At the ML-r²SCAN level, CaMg2 in contact with GaSb(100) shows an interface energy of -0.99 J/m².
According to ML-r²SCAN, VZn3 in contact with c-BN(001) has an interface energy of 4.09 J/m².
According to ML-r²SCAN, La3In in contact with Ge(100) has an interface energy of -1.94 J/m².
At the ML-r²SCAN level, ZrGa in contact with AlSb(001) shows an interface energy of 0.49 J/m².
According to ML-r²SCAN, LaIr5 in contact with Si(111) has an interface energy of -1.93 J/m².
At the ML-r²SCAN level, Ti2N in contact with Cd2SeTe(110) shows an interface energy of 0.80 J/m².
At the ML-r²SCAN level, LaSi in contact with In2AsP(110) shows an interface energy of -0.78 J/m².
At the ML-r²SCAN level, ZrIr3 on BP(001) shows an interface energy of 1.26 J/m².
At the ML-r²SCAN level, TaNi3 in contact with CdTe(110) shows an interface energy of 1.25 J/m².
At the ML-r²SCAN level, ScNi2 on 6H-SiC(0001) shows an interface energy of 1.11 J/m².
According to ML-r²SCAN, Lu in contact with Si(110), with interfacial Se has an interface energy of -2.10 J/m².
According to ML-r²SCAN, MoSi2 on InP(001) has an interface energy of 1.75 J/m².
According to ML-r²SCAN, ScGa3 in contact with In2AsP(110) has an interface energy of 0.33 J/m².
At the ML-r²SCAN level, ZrRu in contact with CdSe(0001) shows an interface energy of 0.22 J/m².
At the ML-r²SCAN level, VN in contact with AlN(10-10) shows an interface energy of 1.88 J/m².
At the ML-r²SCAN level, LaOs2 in contact with AlGaN2(10-10) shows an interface energy of 0.61 J/m².